Surrogate-model predictions for materials that may not exist.

We ran ML-r2SCAN+rVV10 on amorphous titanium silicon oxynitride (Ti0.81Si0.19O1.217N0.522) (remark: a learned potential made the glass) and found that its density is 3.80 g/cm³.
We ran ML-r2SCAN+rVV10 on amorphous Zr48Hf23Y17Al12 oxide (remark: a learned potential made the glass) and found that its density is 6.20 g/cm³.
When amorphous Ge48As9S43 is calculated with ML-r2SCAN+rVV10 (remark: a learned potential made the glass), the density is 3.86 g/cm³.
When amorphous Hf0.58Si0.22Lu0.14P0.06Ox is calculated with ML-r2SCAN+rVV10 (remark: a learned potential made the glass), the density is 7.33 g/cm³.